Surrogate-model predictions

surrogate r²SCAN+rVV10 predicts that P4/mbm Hf3Si2(100) on P21/c TaON(100) (remark: this method failed a lab check: work of separation) has an ideal work of separation (W_sep) of 2.6 J/m2.
surrogate r²SCAN+rVV10 predicts that the fcc Cu (110)/cubic CsHgF3 (100) interface (remark: this method failed a lab check: work of separation) has an ideal work of separation (W_sep) of 1.9 J/m2.
surrogate r²SCAN+rVV10 gives the rock-salt NbN (100)/cubic Ir (100) interface an ideal work of separation (W_sep) of 4.4 J/m2.
surrogate r²SCAN+rVV10 gives P-3m1 SiTe2(0001) on P-3m1 Sc2C(01-11) an ideal work of separation (W_sep) of 1.8 J/m2.
surrogate r²SCAN+rVV10 predicts that the trigonal Mg3Sb2 (10-11)/trigonal CaZn2P2 (0001) interface has an ideal work of separation (W_sep) of 0.7 J/m2.
surrogate r²SCAN+rVV10 predicts that the rhombohedral PdCoO2 (01-12)/B1 ThSe (100) interface has an ideal work of separation (W_sep) of 2.8 J/m2.
surrogate r²SCAN+rVV10 predicts that the orthorhombic InSbS3 (001)/cubic SrTiO3 (100) interface has an ideal work of separation (W_sep) of 0.5 J/m2.
surrogate r²SCAN+rVV10 predicts that the hexagonal Nb2GaC (0001)/tetragonal TiGa3 (101) interface has an ideal work of separation (W_sep) of 3.7 J/m2.
surrogate r²SCAN+rVV10 gives P6222 TaGe2(10-11) on P21 HfZrO4(001) [ferroelectric hafnia (100)] (remark: this method failed a lab check: work of separation) an ideal work of separation (W_sep) of 1.3 J/m2.
surrogate r²SCAN+rVV10 gives the cubic Xe (111)/trigonal Ho2O2Se (0001) interface an ideal work of separation (W_sep) of 0.2 J/m2.
surrogate r²SCAN+rVV10 predicts that I4/mmm WSi2(101) on R-3m PdCoO2(01-12) has an ideal work of separation (W_sep) of 2.4 J/m2.
surrogate r²SCAN+rVV10 predicts that the monoclinic Ni5Ge3 (110)/monoclinic Ga2O3 (100) interface (remark: this method failed a lab check: work of separation) has an ideal work of separation (W_sep) of 0.9 J/m2.